Estimates, from a fitted model

For each compound: ML-estimated C11 [GPa]; ML-estimated formation enthalpy [eV/atom]; ML-estimated Debye characteristic temperature [K]; ML-estimated heat conductivity [W/(m K)]
cobalt chromium arsenide (CoCrAs): 216, -0.28, 362, 3.6
ScSi₃H₃O₆: 83, -2.34, 434, 3.4
intermetallic NbPt: 459, -0.62, 363, 46
Co0.66Ni0.34: 302, -0.03, 462, 130
Cr0.4W0.6: 486, 0.05, 422, 80
intermetallic Ta₀.₃W₀.₇: 437, -0.08, 340, 100
barium rhodium niobium telluride (Ba₂RhNbTe₆): 68, -0.99, 165, 1.3
intermetallic Dy₀.₅Y₀.₅: 72, -0.06, 195, 11